Machine-learning estimates, not calculations

4H-SiC, +1 state of As substituting C and migrating via a C vacancy | surrogate r2SCAN | diffusion barrier 5.41 eV